Learned estimates of DFT results for real and hypothetical materials.

| compound | symmetry | theory | mean acoustic wave velocity [km s⁻¹] |
|---|---|---|---|
| RuNiSr2O6 | #127 | ML-r2SCAN | 3.92 |